Estimates for ideal, clean interfaces

With ML-predicted r2SCAN+rVV10, we obtain for Fm-3m Pd(111) on Immm Sr2PdO3(001) (remark: this method failed a lab check: work of separation) a work per unit area to separate the interface into two free surfaces of 1.02 J m⁻².
Calculations on Im-3m Mo(111) on P63mc MoN(11-20) with ML-predicted r2SCAN+rVV10 yield a work per unit area to separate the interface into two free surfaces of 4.25 J m⁻².
With ML-predicted r2SCAN+rVV10, we obtain for Al(001) on Sr-ended SrVO3(001) (cubic perovskite structure) (remark: this method has passed no lab check, and failed one on pairs that react) a reversible work per unit area to separate the interface into two free surfaces of 0.77 J m⁻².
Calculations on F-43m GaN(110) on a F-43m BN(110) substrate with ML-predicted r2SCAN+rVV10 yield a work per unit area to separate the interface into two free surfaces of 0.96 J m⁻².